Surrogate-model predictions for known or invented materials (not first-principles results).

Q: What does ML-r²SCAN+rVV10 give for a-HfAlON (28.8 at.% Hf, 9.6 at.% Al, 40.6 at.% O and 20.9 at.% N) (remark: a learned potential made the glass)?
A: The gravimetric density is 8.65 g cm⁻³.

Task: estimate the ML-DFT-r2SCAN result for Ni–Co–Ta metallic glass (48 at.% Ni, 28 at.% Co and 24 at.% Ta) (remark: a learned potential made the glass).
Answer: gravimetric density 11.91 g cm⁻³